Estimated by a model fitted to DFT

Crystal	Method	Remark	Result
Bi4Se3 (0001) grown on Cu2SnTe3 (101)	estimated r2SCAN+rVV10	-	ideal work of separation (W_sep) 0.46 J m-2
Nb (110) grown on NbRh3 (100)	estimated r2SCAN+rVV10	-	ideal work of separation (W_sep) 5.55 J m-2
ScF3 (110) grown on Ba3MgNb2O9 (11-20)	estimated r2SCAN+rVV10	-	ideal work of separation (W_sep) 1.85 J m-2
Ca (001) in contact with PbWO4 (101) (scheelite structure)	estimated r2SCAN+rVV10	this method failed a lab check: a work of adhesion's change between two substrates	separation work 1.19 J m-2
Gd2BiO2 (103) grown on RbF (100)	estimated r2SCAN+rVV10	this method failed a lab check: work of separation	ideal work of separation (W_sep) 0.61 J m-2
Ni3C (10-14) grown on Sr4As2O (001)	estimated r2SCAN+rVV10	this method failed a lab check: work of separation	ideal work of separation (W_sep) 1.8 J m-2
Ti (0001) grown on Nb5N6 (0001)	estimated r2SCAN+rVV10	-	ideal work of separation (W_sep) 5.8 J m-2
Ti (0001) in contact with NaCl (110) (rock salt structure)	estimated r2SCAN+rVV10	this method failed a lab check: a work of adhesion's change between two substrates	separation work 0.87 J m-2